ML-r2SCAN+rVV10 gives BaSrS2 [P4/nmm] a shear modulus μ of 28.8 GPa.
ML-r2SCAN with HSE06 band edges gives an ErH2/GaAs (001) Schottky junction (remark: this method failed a lab check; 4f levels left out) an E_c − E_F at the interface of 0.29 eV.
ML-r2SCAN with HSE06's shift gives silicon boron aluminum oxide glass (Si0.81B0.14Al0.05O1.905) (remark: a learned potential made the glass; this method failed a lab check) an estimated Tauc optical gap of 7.94 eV.
ML-DFT-r2SCAN predicts that BaSr3N4O4 [P21] has a hole eff. mass of 6.2 m0.
ML-r2SCAN+rVV10 with HSE06 band edges predicts that Cu (111) on a LaPO4 (010) substrate has an E_c − E_F at the interface of 3.62 eV.
ML-DFT-r2SCAN predicts that a dilute solid solution of platinum in Ca [P6_3/mmc] has an enthalpy of solution from the pure element of -1.49 eV.
ML-DFT-r2SCAN predicts that Ba1 Mg6 Y5 [Cmmm] has an estimated E_g of 0.00 eV.
ML-DD-RSH-CAM predicts that Be on B's site in GaBO3 [R-3c] (remark: further charges may be stable) has a (0/−) level relative to the valence band maximum of 2.58 eV.
ML-r2SCAN+rVV10 predicts that Ag(001) on B-ended ReB2(0001) (rhenium diboride structure) (remark: this method failed a lab check) has a W_sep of 1.67 J m⁻².
ML-DFT-r2SCAN gives Cu1 Er1 Pb1 Se3 [Pnma] (temperature: 300) an isotope-pure κ_ph at T = 300 K, averaged over directions (BTE, r2SCAN) of 0.63 W/(m·K).
ML-DFT-r2SCAN gives amorphous SiO2/HfO2 with a dipole layer of Ga oxide (remark: a learned potential made the glass; this method failed a lab check; the HfO2 is largely crystalline) a threshold voltage shift of 0.134 V.
ML-DFT-r2SCAN gives the neutral point defect V_Ti in Pd1 Ti1 [Pm-3m] (under titanium-rich conditions) a formation enthalpy of 1.24 eV.
ML-DFT-r2SCAN predicts that the (10-14) surface plane of Ba1 Ir3 [R-3m] has a surface energy of 1.21 J m⁻².
ML-r2SCAN+U predicts that Cd1 K2 Mo1 O9 U1 V1 [Cm] has a hole eff. mass of 5.2 m0.
ML-r2SCAN+rVV10 predicts that the (010) surface of RbPbBi [Pnma] has an E_vac − E_VBM of 3.48 eV.
ML-r2SCAN+rVV10 predicts that cubic NaBr (110) on top of cubic SrS (100) (remark: this method failed a lab check) has a W_sep of 0.42 J m⁻².
ML-r2SCAN+rVV10 predicts that trigonal Hf2N2S (01-11) on top of orthorhombic GeAsSe (001) (remark: this method failed a lab check) has a W_sep of 0.40 J m⁻².
ML-DFT-r2SCAN predicts that C2 K1 N5 O2 [P-1] has an E_form of -0.08 eV/atom.
ML-r2SCAN+rVV10 gives the (10-2) surface plane of Au6 B1 F5 H3 Na1 [P2_1] a surface energy of 0.43 J m⁻².
ML-DFT-HSE06 predicts that the point defect C_O in Li2 O2 [P6_3/mmc] (remark: further charges may be stable) has a (0/−) level relative to the valence band maximum of 3.65 eV.
ML-DFT-HSE06 predicts that the point defect O_i in Ba1 O3 Se1 [P2_1/c] (remark: further charges may be stable) has a (0/−) level relative to the valence band maximum of 2.61 eV.
ML-r2SCAN+rVV10 gives monoclinic Cu2GeS3 (010) on top of hexagonal ZnO (11-20) (remark: this method failed a lab check) a W_sep of 1.13 J m⁻².
ML-r2SCAN+rVV10 with HSE06 band edges gives monoclinic AlGa3N4 (010) [wurtzite (11-20)] covered by orthorhombic BaI2 (100) a valence band step from AlGa3N4 to BaI2 of -0.26 eV.
ML-DFT-r2SCAN predicts that the (111) surface plane of Co1 Ga4 Sr1 [Pmma] has a surface energy of 1.03 J m⁻².